Surrogate-model predictions

With ML-predicted HSE06, we obtain for the 1NN complex of S at a site normally held by C with the F_C substitutional defect in 4H-SiC (remark: shallow levels aren't counted) a transition level above valence band (+2/+1) of 2.04 eV.